Ni (001) on top of Na2O (111) by ML-r2SCAN+rVV10 with HSE06 band edges -> electron Schottky barrier 2.51 eV
AgMg (110) on top of La2SiO5 (100) by ML-r2SCAN+rVV10 with HSE06 band edges -> electron Schottky barrier 1.92 eV
Ta (110) on top of CaO (001) by ML-r2SCAN+rVV10 with HSE06 band edges -> electron Schottky barrier 1.22 eV
Cu (111) on top of KTaO3 (110) by ML-r2SCAN+rVV10 with HSE06 band edges -> electron Schottky barrier -0.35 eV